Rough figures, taken from calculations and perturbed at random.

The approximate r2SCAN meta-GGA prediction for the complex binding energy for ($\mathrm{C_{Ga}}$–$\mathrm{Fe_{Ga}}$)$^{+}$ formed from $\mathrm{C_{Ga}}^{+}$ + $\mathrm{Fe_{Ga}}^{0}$ (energy cost of separating the pair) of C on Ga's site next to Fe on Ga's site in wurtzite GaN (P63mc) is about 0.19 eV.
Here the formation energy ΔE$_{f}$ per vacancy for migration of the $\mathrm{Si_{Ni}}$–$\mathrm{V_{Ni}}$ pair in nickel (Ni) is given by approximate r2SCAN meta-GGA as 2.0 eV.
The barrier to long-range migration in three dimensions obtained with approximate r2SCAN meta-GGA for $\mathrm{K_{i}}$ diffusion in gallium antimonide (GaSb) (q=+1) is about 1.59 eV.
Estimated site energy inside Si$_{0.5}$Ge$_{0.5}$ with respect to that inside Si for the Si$_{0.5}$Ge$_{0.5}$/Si(001) heterojunction with Zn on an interfacial Ge or Si site (1.69 × 10¹⁴ atoms per square centimeter) (remark: the alloy is an ordered stand-in) (approximate r2SCAN meta-GGA): -0.60 eV.
Note that the approximate r2SCAN meta-GGA E$_{seg}$ (from bulk Si) for the Si$_{0.5}$Ge$_{0.5}$/Si(111) heterojunction with Be on an interfacial Ge or Si site (1.95 × 10¹⁴ atoms per square centimeter) (remark: the alloy is an ordered stand-in) is about -0.58 eV.
We consider the GaSb/In$_{0.375}$Ga$_{0.625}$As$_{0.375}$Sb$_{0.625}$ interface on GaSb(001), for which the approximate HSE06 + SOC band offset CBM(second layer) − CBM(first layer) is -0.3 eV.
For Sb at film void site 2 (neighbors Zr ×4, Si ×5) in a-Zr$_{0.50}$Si$_{0.50}$/Si contact stack sample #2, the approximate r2SCAN (VASP, relaxed, k points: 4, spin orbit: False) change in electron Schottky barrier height is 0.02 eV.
